Learned estimates of DFT results (not simulated directly).

compound	method	remark	E$_{c}$ − E$_{F}$ at the interface [eV]
monolayer Bi$_{2}$Se$_{3}$ contacted by RhTe$_{2}$	ML-r²SCAN+rVV10 with HSE06 band edges	this method failed a lab check	-0.38
monolayer WS$_{2}$ contacted by TiSe$_{2}$	ML-r²SCAN+rVV10 with HSE06 band edges	this method failed a lab check	1.60
monolayer MoS$_{2}$ contacted by NiTe$_{2}$	ML-r²SCAN+rVV10 with HSE06 band edges	this method failed a lab check	0.54
monolayer α-In$_{2}$Se$_{3}$ (tetrahedral In down) contacted by Ti$_{2}$CCl$_{2}$	ML-r²SCAN+rVV10 with HSE06 band edges	this method failed a lab check	0.72
monolayer ZrNCl contacted by Ir(111)	ML-r²SCAN+rVV10 with HSE06 band edges	this method failed a lab check	0.53
monolayer arsenene on IrO2(110)	ML-r²SCAN+rVV10 with HSE06 band edges	this method failed a lab check	0.66
monolayer BiOBr contacted by Cd(10$\bar{1}$0)	ML-r²SCAN+rVV10 with HSE06 band edges	this method failed a lab check	-0.39
monolayer MoSSe (Se side down) contacted by VN(100)	ML-r²SCAN+rVV10 with HSE06 band edges	this method failed a lab check	0.45